According to ML-HSE06 + SOC, MgS0.8125Se0.1875/GaAs on GaAs(001) (remark: this method failed a lab check) has an Ec(GaAs) - Ec(MgS0.8125Se0.1875) of -0.48 eV.

According to an ML model of a dielectric-dependent hybrid + SOC, the yttrium indium oxide/sodium antimonate heterojunction, pseudomorphic on Ca0.5Pb0.5TiO3(001) (remark: this method failed a lab check) has an Ev(YInO3) - Ev(NaSbO3) of 1.06 eV.

According to ML-HSE06, HfPdPS2 (space group P21/c, no. 14) has an E_form of -1.07 eV atom⁻¹.

According to ML-r²SCAN, KTa(PO4)2 (space group P-3) has an average LTC at 300 K excluding isotope scattering, from r2SCAN Boltzmann transport calculations of 1.37 W m⁻¹ K⁻¹.

At the ML-HSE06 level, a Se antisite on the Sc site in SrSc2Se4 (space group Fddd, no. 70) (remark: further charges may be stable) shows a transition level ε(+/0) measured from the VBM of 0.73 eV.

At the ML model of a learned potential level, amorphous Sb79Ga21 oxynitride with 29% N shows a density of 5.07 g/cm3.

According to ML-r²SCAN, the (01-2) surface of TbBi15O16(SO3)8 (space group P1) has a surface energy of 0.48 J/m².

According to ML-r²SCAN, Al2Ga4O9 (space group P21212, no. 18) has a static relative permittivity of 11.6.

According to ML-r²SCAN+U, MnCr2TeO8 (space group Cmmm, no. 65) has a predicted Eg of 0.62 eV.

At the ML-r²SCAN+rVV10 level, amorphous Si18Se38Ba44 (remark: a learned potential made the glass) shows a formation energy relative to the pure elements of -1.48 eV atom⁻¹.

According to ML-r²SCAN, the (001) surface of LaGd2Rh (space group Pnma) has a work function φ of 2.87 eV.

At the ML-HSE06 level, SrHfIn2Sb2O11 (space group Pm, no. 6) shows a predicted Eg of 3.66 eV.